Estimates, from a fitted model

compound | ML-estimated Debye temperature [kelvin]
CoPb is 249
Na2SiAu is 222
Ca2Mn3P2O2 is 363
FeZn2Bi2 is 181
Zn3Fe2Si6O18 is 566
Ca2Ag5O6 is 267
Y2Rh3Te2 is 243
K21CeTa3SbP12 is 207
Ca9Ti38 is 340
Y3Cu is 213
PrS6O3 is 247
Sr2FeF6 is 353
Ta7FeO19 is 400
Ir0.4Ru0.6 is 474
Y2SiNi9 is 410
In3Ni0.97Cu1.03 is 251
NaNb4Fe3O12 is 517
Rb4GdMn2Cl11 is 202
Sb2Ir3S2 is 251
BaMg2As2 is 318
Cr3.57Ge0.43 is 544
Nb0.9Mo0.1B2 is 844
Zr3Rh is 214
CrAs2 (Pnnm) is 432
Ca0.87La0.13FeAs2 is 299
Na2Ti2P2S is 352
Gd7Zn3 (P6_3mc, #186) is 189
ordered Cd0.25Hg0.75Se is 155
BaNiSi3 is 417
LaRh3Al2 is 422
Mg2.99Y0.01Sb1.7Bi0.3 is 214
Nb0.93Ru1.07 (P4/mmm) is 323